Surrogate-model predictions

Within ML-HSE06, a complex of a B dopant on a Ge site and a Na dopant on a Ge site (B_Ge–Na_Ge) in zinc-blende Si0.5Ge0.5 (ordered arrangement of the alloy atoms) is found to have a complex binding energy (positive means attraction) for (B_Ge–Na_Ge)^-2 formed from B_Ge^-1 + Na_Ge^-1 of 0.19 eV.
Within ML-predicted HSE06, a complex of a Ge dopant on a Si site and a Li interstitial defect (Ge_Si–Li_i) in low quartz (silicon(IV) oxide) is found to have a complex binding energy (positive means attraction) for (Ge_Si–Li_i)^-1 formed from Ge_Si^0 + Li_i^-1 of 2.65 eV.
A complex of a Ti dopant on a Ga site and a Ni interstitial defect (Ti_Ga–Ni_i) in α-gallium mononitride was studied in surrogate HSE06, where its complex binding energy (positive means attraction) for (Ti_Ga–Ni_i)^+3 formed from Ti_Ga^+1 + Ni_i^+2 equals -1.08 eV.
A complex of a Hf dopant on a Zr site and a S dopant on an O site (Hf_Zr–S_O) in monoclinic zirconium oxide was studied in surrogate HSE06, where its complex binding energy (positive means attraction) for Fermi level at the conduction band minimum equals 0.06 eV.
A complex of a Cr interstitial defect and an O interstitial defect (Cr_i–O_i) in h-boron nitride in P6_3/mmc was studied in ML-estimated HSE06, where its complex binding energy (positive means attraction) for neutral pair from neutral constituents equals 3.9 eV.
A complex of a Be interstitial defect and a N interstitial defect (Be_i–N_i) in wurtzite zinc monoxide was studied in ML-estimated HSE06, where its complex binding energy (positive means attraction) for (Be_i–N_i)^+1 formed from Be_i^+2 + N_i^-1 equals 2.29 eV.
A complex of an Y dopant on an In site and an In monovacancy (Y_In–V_In) in bixbyite indium sesquioxide in Ia-3 was studied in ML-predicted HSE06, where its complex binding energy (positive means attraction) for neutral pair from neutral constituents equals 0.33 eV.
Within surrogate HSE06, a complex of a Br dopant on an O site and a Cu interstitial defect (Br_O–Cu_i) in α-aluminium oxide is found to have a complex binding energy (positive means attraction) for Fermi level at the valence band maximum of -0.99 eV.
Within estimated HSE06, Cd on Hf's site next to interstitial Li in monoclinic HfO2 in P21/c is found to have a complex binding energy (positive means attraction) for neutral pair from neutral constituents of 5.06 eV.
A complex of a Se dopant on a P site and a W dopant on an In site (Se_P–W_In) in ZB indium monophosphide was studied in ML-estimated HSE06, where its complex binding energy (positive means attraction) for (Se_P–W_In)^+1 formed from Se_P^+1 + W_In^0 equals 0.34 eV.
Within ML-HSE06, a complex of a Be dopant on a Ti site and an Y dopant on a Ti site (Be_Ti–Y_Ti) in rutile (titanium(IV) oxide) is found to have a complex binding energy (positive means attraction) for (Be_Ti–Y_Ti)^0 formed from Be_Ti^+1 + Y_Ti^-1 of 0.88 eV.
Hf on Mg's site next to Sn on Mg's site in MgO in Fm-3m was studied in surrogate HSE06, where its complex binding energy (positive means attraction) for (Hf_Mg–Sn_Mg)^-1 formed from Hf_Mg^0 + Sn_Mg^-1 equals 1.02 eV.
A complex of a Cu interstitial defect and a K interstitial defect (Cu_i–K_i) in c-elemental silicon was studied in ML-HSE06, where its complex binding energy (positive means attraction) for (Cu_i–K_i)^0 formed from Cu_i^0 + K_i^+1 + e⁻ equals 0.33 eV.
Within ML-HSE06, interstitial Be next to interstitial C in CaF2 in Fm-3m is found to have a complex binding energy (positive means attraction) for (Be_i–C_i)^+1 formed from Be_i^+2 + C_i^-1 of 2.53 eV.
Within ML-predicted HSE06, a complex of a C dopant on an In site and a Hf dopant on an In site (C_In–Hf_In) in CuAu-I ordered In0.5Ga0.5As (ordered arrangement of the alloy atoms) is found to have a complex binding energy (positive means attraction) for (C_In–Hf_In)^+2 formed from C_In^+1 + Hf_In^+1 of -0.17 eV.
A complex of an Al dopant on a W site and a Re dopant on a W site (Al_W–Re_W) in 2H-tungsten(IV) selenide in P6_3/mmc was studied in ML-estimated HSE06, where its complex binding energy (positive means attraction) for neutral pair from neutral constituents equals 1.37 eV.